Surrogate-model predictions for possibly hypothetical materials (not simulated directly)

crystal & symmetry & system & functional & remark & result \\
\hline
CuPd(110) in contact with ditantalum silicide (101) (CuAl2 structure) & - & - & ML-r2SCAN+rVV10 & this method failed a lab check & ideal work of separation 4.19 J/m² \\
indium(101) in contact with yttrium orthoaluminate (001) (orthorhombic perovskite structure) & - & - & ML-r2SCAN+rVV10 & this method failed a lab check & ideal work of separation 0.73 J/m² \\
Hf$_{49}$Se$_{33}$Te$_{18}$ glass & - & - & ML-r²SCAN & a learned potential made the glass & static relative permittivity ε$_r$ 19.0 \\
FeCo(110) on top of InGaSb$_2$(112) [zincblende (110)] & - & - & ML-r2SCAN+rVV10 with HSE06 band edges & this method failed a lab check & barrier height Φ$_{Bn}$ -0.16 eV \\
aluminum(111)–1L platinum diselenide interface & - & - & ML-r2SCAN+rVV10 with HSE06 band edges & this method failed a lab check & barrier height Φ$_{Bn}$ 0.83 eV \\
GaIn2N3 & Cm & N on In's site & ML-r2SCAN with HSE06 band edges & further charges may be stable & (0/+) CTL above the VBM 1.14 eV \\
Ge0.875Sn0.125/Al0.4375Ga0.5625As on Ge(001) & - & - & ML-HSE06 + spin-orbit coupling & this method failed a lab check & ΔE$_c$ (Al$_{0.4375}$Ga$_{0.5625}$As relative to Ge$_{0.875}$Sn$_{0.125}$) 0.36 eV \\
amorphous Si37Ag36P22Mg5 oxide & - & - & ML-r2SCAN with HSE06's shift & a learned potential made the glass; this method failed a lab check & predicted optical gap E$_{opt}$ from Tauc extrapolation 4.34 eV \\